formula; symmetry; system; method; result
face-centered cubic palladium; -; dilute Zn dopant; ML-r2SCAN; enthalpy of dissolution of the solute from its elemental form -1.49 eV
Zr4W3Mo5; P-6m2; -; ML-r2SCAN; ΔEf -0.09 eV atom⁻¹
potassium magnesium trichloride; P63/mmc; -; ML-HSE06; electronic part of the relative permittivity (εel) 2.59
Sm5YN4; R-3m; (10-17) surface; ML-r2SCAN; E_surf 1.00 J/m^2